compound & space group & theory & shear modulus [GPa] \\
\hline
tetragonal Ca2FeMo3O12 & I4_1/a & ML-r²SCAN & 33.0 \\